ML-r²SCAN+SOC gives Ba15Th7Cu15AgSe37 (No. 12) a valence spin splitting of 0.00 meV.

ML-DFT (r2SCAN) gives La4Y3Zn3Ag2Pt2Au3 (P-6) an interband ε2 (1.5 eV) of 20.4.